# A fitted model's guesses (not first-principles results)

When a N atom occupying an O lattice site (N_O) in Sr2Bi2O5 (space group P2_1/m, No. 11) (Δμ at the growth limit of lowest defect ΔHf) is calculated with ML-r²SCAN with HSE06 band edges (remark: further charges may be stable), the formation energy with Fermi level in mid gap is 3.11 eV.